Machine-learning estimates, not calculations

When a Bi (0001) coating on MgWO₄ (1̄11) is calculated with ML-estimated r2SCAN+rVV10 (remark: this method failed a lab check: a work of adhesion's change between two substrates), the ideal work of separation is 0.3 J/m^2.
When Sb (0001)/TiSi₂ (010) [Fddd] is calculated with ML-estimated r2SCAN+rVV10, the ideal work of separation is 1 J/m^2.
When CoPt (101)/InPO₄ (010) is calculated with ML-estimated r2SCAN+rVV10 (remark: this method failed a lab check: work of separation), the ideal work of separation is 0.8 J/m^2.
When Pd₂Ge (112̄1)/VTc (111) is calculated with ML-estimated r2SCAN+rVV10, the ideal work of separation is 3.8 J/m^2.